Surrogate-model predictions

formula & space group & system & theory & migration barrier [eV] \\
\hline
diamond-cubic germanium & Fd-3m & germanium-vacancy-assisted migration of germanium-site oxygen, -2 charge state & ML-predicted r2SCAN & 1.28 \\